Neither calculated nor measured, every value below is a machine-learned model's estimate of what the named method would find. Some random noise has been added.

If ML-predicted r2SCAN+rVV10 is used for TiSi(210) (FeB structure) covered first with a sheet density of 1.1e15 N atoms per cm² and then with TiN(001) (remark: this method has passed no lab check, and failed one on pairs that react), the resulting relaxed adhesion energy (work per area to split the interface, minimized over which surface keeps the impurity) is about 0.93 J m⁻².
Within ML-predicted r²SCAN, the interfacial work of separation for the Cu(111)/TiO$_{2}$(110) (rutile structure) interface after the addition of B at a dose of 1.2e15 cm^-2 (remark: not checked against measurements) comes to 0.76 J m⁻².
The ML-predicted r2SCAN+rVV10 value of the relaxed adhesion energy (work per area to split the interface, minimized over which surface keeps the impurity) for Pd(111) on CaO(110) (rock salt structure) with C at a dose of 7.7e14 cm^-2 between them (remark: this method failed a lab check: a work of adhesion's change between two substrates) is 2.12 J m⁻².
Property: relaxed interfacial work of separation; system: W(110) on WC-ended W$_{2}$C(110) (ζ-Fe2N structure) with C at a coverage of 0.41 ML between them (remark: this method has passed no lab check, and failed one on pairs that react); ML-predicted r2SCAN+rVV10 value: 4.60 J m⁻².
For the interface between Cu(111) and Sr$_{2}$TiO$_{4}$(001) (K2NiF4 structure) containing Cr impurities at 1.3e15 cm⁻² (remark: this method failed a lab check: a work of adhesion's change between two substrates), the relaxed work of separation (cost per unit area of detaching the film, with the impurity on the more favourable face) at the ML-predicted r2SCAN+rVV10 level of theory is 1.9 J m⁻².
